Task: estimate the ML-r2SCAN+D4 result for Pd3Sb2(0001) surface (R-3m).
Answer: E_vac − EF 4.69 eV